Neural-network predictions.

CaAl2O4 [Pna21, orthorhombic] by ML-r2SCAN -> formation energy from the elements -3.3 eV per atom
Y2In2BCF11 [P-1, triclinic] by ML-r2SCAN+rVV10 -> effective hole mass 7 m_0
C8H10Br2O3 [P-6m2, hexagonal] by ML-r2SCAN+rVV10 -> average electron effective mass 5 m_0
Fe65Ti15B20 metallic glass (at.%) by ML-r2SCAN (remark: a learned potential made the glass; the modulus is about 15% above a fully relaxed glass's) -> Young's modulus 162 GPa
TlCdF3 [R3c, rhombohedral], (11-26) face, from the bulk band edges by ML-r2SCAN -> ionization energy 6.8 eV
a-SiO2-GeO2 (molar ratio 66:34) by ML-r2SCAN with HSE06's shift (remark: a learned potential made the glass; this method failed a lab check) -> predicted optical band gap E_g from the Tauc plot 5.9 eV
a-Si0.68Y0.32O1.6N0.16 by ML-r2SCAN (remark: a learned potential made the glass) -> predicted band gap including tail states 4.1 eV
Ni5GaAl4 [P4/mmm] by ML-r2SCAN -> predicted band-gap energy 0.0 eV
PtIn2(111) contact on Cs2S3(110) by ML-r2SCAN+rVV10 with HSE06 band edges (remark: this method failed a lab check) -> Schottky barrier to the conduction band 1.4 eV
K4SiHgAsO7 [C2, monoclinic] by ML-r2SCAN -> static dielectric constant ε_0 8
junction between Ge and In0.1875Ga0.8125As, coherently strained to (110)-oriented GaAs by ML-HSE06 + SOC (remark: this method failed a lab check) -> E_c(In0.1875Ga0.8125As) - E_c(Ge) -0.1 eV
amorphous In65As21W8Mg6 oxide by ML-r2SCAN (remark: a learned potential made the glass) -> DC dielectric constant 15
a-Ge59As20Te17Se4 (at.%) by ML-r2SCAN with HSE06's shift (remark: a learned potential made the glass; this method failed a lab check) -> predicted optical band gap E_g from the Tauc plot 0.4 eV
YbBi2 [P63/mmc, hexagonal] by ML-r2SCAN -> B_0 44 GPa
NbCuZnIn [Pmmm, orthorhombic] by ML-r2SCAN -> B_0 136 GPa
Ba3Nb4Ge4B6O28 [P-1, triclinic] by ML-r2SCAN (remark: without LO-TO splitting) -> highest-frequency Γ mode without LO–TO splitting 1281 cm-1
Li2Ca2Mg13Tl2O19 [P42/mmc, tetragonal], (100) face by ML-r2SCAN -> surface energy γ 0.9 J/m^2
junction between SrSnO3 and La0.5Bi0.5LuO3, coherently strained to (001)-oriented SrTiO3 by an ML model of a dielectric-dependent hybrid + SOC (remark: this method failed a lab check) -> E_v(SrSnO3) - E_v(La0.5Bi0.5LuO3) -1.9 eV
ZrSi2(010)/RbLuO2(0001) by ML-r2SCAN+rVV10 (remark: this method failed a lab check) -> work of separation 0.4 J/m^2
B2Mo3O12 [R-3c, rhombohedral] by ML-r2SCAN -> r2SCAN electronic dielectric constant 3.5
cubic GeTe(100)/Zn2SnO4(010) [spinel (110)] by ML-r2SCAN+rVV10 with HSE06 band edges -> E_v(GeTe) - E_v(Zn2SnO4) 3.0 eV
In2Zr3TiSe8 [R-3m], (0001) surface by ML-r2SCAN -> electron work function 3.9 eV
Ba2SrCo3Se6O24 [P61] by ML-r2SCAN+U and HSE06 -> high-frequency dielectric constant 3.0
face-centered cubic Mg, Rh as a dilute alloying solute by ML-r2SCAN -> impurity solution energy relative to its pure element -1.1 eV
ThFe2Se4O12 [P2/m] by ML-r2SCAN+U -> average electron effective mass 28 m_0
1L WSSe (S side down) supported on Zn(0001) by ML-r2SCAN+rVV10 -> unrelaxed W_sep 0.4 J/m^2
CaY2O4 [Cmcm, orthorhombic], temp. 300 K by ML-r2SCAN -> isotopically pure κ_ph 6 W/m·K
Ni2IrTe2 [P63/mmc, hexagonal], interstitial Ni diffusion, path: the easiest by ML-r2SCAN+rVV10 on a learned potential's paths -> E_m 1.2 eV
BaMoO4 [P2/c, monoclinic], (10-1) face, from the bulk band edges by ML-r2SCAN -> ionization energy 7.1 eV
amorphous As10Te90 by an ML model of a learned potential -> mass density ρ_m 5.8 g/cc
Mg5AlSn2 [Immm] by ML-r2SCAN -> predicted band-gap energy 0.0 eV
Al(100)/Ti3O(0001) by ML-r2SCAN+rVV10 (remark: this method failed a lab check) -> work of separation 3.8 J/m^2